Q: What does ML-r²SCAN give for trigonal BaY6Si3B6O24F2 (space group P3m1, trigonal)?
A: The mh* (∥ c) is 14 m_0.